P2_1/c Co2Al9(101) deposited on P2_1/c TaON(11-1) was studied in ML-r2SCAN+rVV10 (remark: this method failed a lab check), where its work of separation equals 2.01 J/m².